Surrogate-model predictions

compound & method & remark & separation work [J m-2] \\
\hline
cubic HoHg (110) on top of cubic HoMg (100) & surrogate r²SCAN+rVV10 & - & 2.1 \\
hexagonal Mg (0001) on top of rhombohedral NaScO2 (10-14) & surrogate r²SCAN+rVV10 & this method failed a lab check: work of separation & 0.4 \\